Surrogate-model predictions for materials that may not exist

Ni4Zn3Sn (space group C2/m) by ML-DFT (r2SCAN) => formation energy -0.17 eV/atom
monoclinic ScTiSnPdAu8 (space group Pm, #6) by ML-DFT (r2SCAN) => formation energy -0.39 eV/atom